Estimates for ideal, clean interfaces

- I4/mmm MoSi2(101) on R-3c GaF3(0001): ML-predicted r2SCAN+rVV10 (remark: this method failed a lab check: work of separation) work of separation 1.53 J/m²
- Cmcm YSi(111) on P4/mcc NbTe4(110): ML-predicted r2SCAN+rVV10 work of separation 1.24 J/m²